# Values estimated by a neural network for real and hypothetical materials (not first-principles results)

[ML-HSE06] Ba8In8O19 (space group Cm), O vacancy (remark: further charges may be stable): E(+/0) - E_VBM = 0.96 eV